{"compound": "glassy Si–Ca–Al–O–N (23.1 at.% Si, 8.4 at.% Ca, 8.4 at.% Al, 46.3 at.% O and 13.8 at.% N)", "method": "ML-DFT-r2SCAN", "remark": "a learned potential made the glass", "zero-frequency dielectric constant": 7.9}
{"compound": "Ru2W5Mo5", "space_group": "C2/m", "method": "ML-DFT-r2SCAN", "ħω_p [eV]": 5.32}
{"compound": "Ca6Bi2AsP", "space_group": "P21/c", "system": "O_P", "method": "ML-DD-RSH-CAM", "remark": "further charges may be stable", "transition level ε(+1/0) measured from the VBM [eV]": 1.44}
{"compound": "interface of Hg0.3125Cd0.25Mg0.4375S0.6875Se0.3125 with Hg0.25Mg0.75Se, coherently strained to (001)-oriented InP", "method": "ML-HSE06 + spin-orbit coupling", "remark": "this method failed a lab check", "valence band offset (first layer relative to the second layer) [eV]": -0.13}
{"compound": "AgMg(110)/rhombohedral trifluoride-structured AlF3(10−10) interface", "method": "ML-r2SCAN+rVV10", "remark": "this method failed a lab check", "work of interfacial separation per unit area [J/m^2]": 0.55}
{"compound": "(01-11) Zr3Pd4P4 surface", "space_group": "P3m1", "method": "ML-DFT-r2SCAN", "γ_surf [J/m^2]": 1.26}
{"compound": "SrRh3P3", "space_group": "C2/m", "method": "ML-DFT-r2SCAN", "shear elastic modulus [GPa]": 52}
{"compound": "SrZr0.5Hf0.5O3/Sr0.5Pb0.5SnO3 on LaScO3(001)", "method": "an ML model of a dielectric-dependent hybrid + spin-orbit coupling", "remark": "this method failed a lab check", "valence band offset (first layer relative to the second layer) [eV]": -0.96}
{"compound": "Fe3Pt8", "space_group": "C2/m", "system": "Fe and Pt on each other's sites, charge: 0", "method": "ML-DFT-r2SCAN", "ΔE for site exchange of a nearby atom pair [eV]": 0.24}
{"compound": "CsMg3Ga6SnBi4O7", "space_group": "Cmmm", "method": "ML-DFT-r2SCAN", "ħω_p [eV]": 2.96}
{"compound": "film of Nb6C5 on InAlP2(001)", "method": "ML-r2SCAN with HSE06 band edges", "remark": "this method failed a lab check", "barrier height ΦBn [eV]": 0.97}
{"compound": "CaSiP2", "space_group": "Pbca", "system": "Co_Ca", "method": "ML-r2SCAN with HSE06 band edges", "remark": "further charges may be stable", "transition level ε(+1/0) measured from the VBM [eV]": 0.24}
{"compound": "interface of In0.625Al0.125Ga0.25As with In0.125Al0.625Ga0.25As0.125P0.875, coherently strained to (001)-oriented In0.625Al0.375As", "method": "ML-HSE06 + spin-orbit coupling", "remark": "this method failed a lab check", "valence band offset (first layer relative to the second layer) [eV]": 0.27}
{"compound": "Pb6ZrTe8", "space_group": "Fm-3m", "method": "ML-DFT-HSE06", "ε∞": 17.8}
{"compound": "Al3Sc(111)/B-terminated aluminium diboride-structured ScB2(0001) interface", "method": "ML-r2SCAN+rVV10", "remark": "this method failed a lab check", "work of interfacial separation per unit area [J/m^2]": 4.13}
{"compound": "CdSr/amorphous Al2O3, interfacial oxygen 4.5 nm⁻²", "method": "ML-DFT-r2SCAN", "remark": "a learned potential made the glass; this method failed a lab check", "effective work function (EWF) [eV]": 3.50}
{"compound": "Fm-3m K2PtCl6(100) on P3121 Te(10-10)", "method": "ML-r2SCAN+rVV10 with HSE06 band edges", "valence band offset (film relative to the substrate) [eV]": -2.14}
{"compound": "BaCaTiS4", "space_group": "P21/m", "system": "(001) surface, from the bulk band edges", "method": "ML-r2SCAN+rVV10", "valence band maximum below the vacuum level [eV]": 4.15}
{"compound": "Ag (elemental silver)", "system": "single copper impurity atom", "method": "ML-DFT-r2SCAN", "solution energy relative to the elemental solute [eV]": 0.42}
{"compound": "(11-2) Al5Sb4P surface", "space_group": "C2", "method": "ML-r2SCAN+rVV10", "γ_surf [J/m^2]": 0.79}
{"compound": "film of CoSn2 on GaN(10-10)", "method": "ML-DFT-r2SCAN", "interface energy [J/m^2]": 1.40}
{"compound": "ZnCd2Se3", "space_group": "Cc", "system": "(31-1) surface", "method": "ML-DFT-r2SCAN", "valence band maximum below the vacuum level [eV]": 5.96}
{"compound": "LaMn2Ni3", "space_group": "P6/mmm", "method": "ML-DFT-r2SCAN", "ħω_p [eV]": 4.02}
{"compound": "Sr7MgSn8F48", "space_group": "Fm-3m", "method": "ML-GW (G0W0 from r2SCAN)", "estimated band-gap energy [eV]": 10.15}
{"compound": "tetragonal FeNi(100) on ε-Cu15Si4(100)", "method": "ML-r2SCAN+rVV10", "remark": "this method failed a lab check", "interface separation energy [J/m^2]": 3.84}
{"compound": "La2MgIn10CuAu2", "space_group": "Pmmn", "system": "pair of In_Au and Au_In antisite defects, charge: 0", "method": "ML-DFT-r2SCAN", "ΔE for site exchange of a nearby atom pair [eV]": 0.60}
{"compound": "CaFe2O4 (calcium ferrite)", "space_group": "Pmmn", "system": "(021)-oriented surface", "method": "an ML model of the study of adsorption in HSE06 (starting from r2SCAN's structures)", "HSE06 adsorption energy of H [eV]": -1.13}
{"compound": "Mg(0001)/zircon-structured YVO4(100) interface", "method": "ML-r2SCAN+rVV10 with HSE06 band edges", "barrier height ΦBn [eV]": 0.19}
{"compound": "HfZrO4 (HZO)", "space_group": "P-4m2", "system": "H_i, optimal growth conditions for forming the defect", "method": "ML-r2SCAN with HSE06 band edges", "remark": "further charges may be stable", "defect formation energy with EF halfway between the VBM and CBM [eV]": 1.18}
{"compound": "Li3ZrScPb3O8", "space_group": "R-3", "method": "ML-r2SCAN+rVV10", "electron effective mass m* [m_0]": 0.64}
{"compound": "As2Te2S", "space_group": "R-3m", "method": "ML-DFT-r2SCAN", "r2SCAN high-frequency relative permittivity": 28.0}
{"compound": "CuHg2F8", "space_group": "C2/m", "method": "ML-DFT-r2SCAN", "incompressibility [GPa]": 56}